Q: What does ML-r2SCAN meta-GGA give for SrReN<sub>2</sub> (P2<sub>1</sub>/c) (remark: without LO-TO splitting)?
A: The highest Γ-point phonon frequency is 853 1/cm.

Task: estimate the ML-r2SCAN meta-GGA result for CrY5O8 (F-43m) (remark: without LO-TO splitting).
Answer: highest Γ-point phonon frequency 576 1/cm